# Neural-network predictions for materials that may not exist (not first-principles results)

ML-r²SCAN+rVV10 with HSE06 band edges run on Au2O(SeO3)2 (No. 32), Te-on-O substitution (remark: further charges may be stable) finished: (+/0) thermodynamic transition level above the valence band edge = 1.0 eV
ML-HSE06 run on Sr2Ge3O8 (C2/m), Cl on O's site (remark: further charges may be stable) finished: (+/0) thermodynamic transition level above the valence band edge = 4.4 eV
ML-DD-RSH-CAM run on C32H28F6Y8O4Zn (No. 2), S-on-F substitution (remark: further charges may be stable) finished: (+/0) thermodynamic transition level above the valence band edge = 2.3 eV
ML-HSE06 run on BiTaO4 (No. 1), O interstitial (remark: further charges may be stable) finished: (+/0) thermodynamic transition level above the valence band edge = 0.9 eV
ML-r²SCAN with HSE06 band edges run on CePu2N4 (Fd-3m), Pu vacancy (remark: further charges may be stable) finished: (+/0) thermodynamic transition level above the valence band edge = 0.8 eV
ML-DD-RSH-CAM run on Tl2Te (No. 225), Tl interstitial (remark: further charges may be stable) finished: (+/0) thermodynamic transition level above the valence band edge = 0.6 eV
ML-r²SCAN with HSE06 band edges run on BaMg2S3 (No. 164), Mg-on-Ba antisite defect (remark: further charges may be stable) finished: (+/0) thermodynamic transition level above the valence band edge = 0.3 eV
ML-DD-RSH-CAM run on AcCuOSe (No. 129), O vacancy (remark: further charges may be stable) finished: (+/0) thermodynamic transition level above the valence band edge = 2.2 eV
ML-DD-RSH-CAM run on MnTe (No. 225), I-on-Te substitution (remark: further charges may be stable) finished: (+/0) thermodynamic transition level above the valence band edge = 1.1 eV
ML-HSE06 run on MgO (No. 225), Fe-on-Mg substitution (remark: further charges may be stable) finished: (+/0) thermodynamic transition level above the valence band edge = 3.1 eV
ML-r²SCAN+rVV10 with HSE06 band edges run on V2O3(SeO3)2 (No. 14), W-on-vanadium substitution (remark: further charges may be stable) finished: (+/0) thermodynamic transition level above the valence band edge = 2.4 eV
ML-HSE06 run on K2TiO3 (Cmcm), Nb on Ti's site (remark: further charges may be stable) finished: (+/0) thermodynamic transition level above the valence band edge = 4.0 eV
ML-HSE06 run on Sr3Ca3Ga4As8 (Cm), interstitial Ga (remark: further charges may be stable) finished: (+/0) thermodynamic transition level above the valence band edge = 0.8 eV
ML-HSE06 run on Ba2CaCuSb2F14 (C2/c), Cu vacancy (remark: further charges may be stable) finished: (+/0) thermodynamic transition level above the valence band edge = 0.6 eV
ML-r²SCAN with HSE06 band edges run on Ca3SeS2 (No. 164), Cl-on-S substitution (remark: further charges may be stable) finished: (+/0) thermodynamic transition level above the valence band edge = 3.1 eV
ML-r²SCAN with HSE06 band edges run on Hf3N4 (I-43d), N vacancy (remark: further charges may be stable) finished: (+/0) thermodynamic transition level above the valence band edge = 1.9 eV